Neural-network predictions for real and hypothetical materials.

ML-DFT-r2SCAN run on Pt4MgAs2 [P31m] finished: reflectance at 550 nm = 53.1 %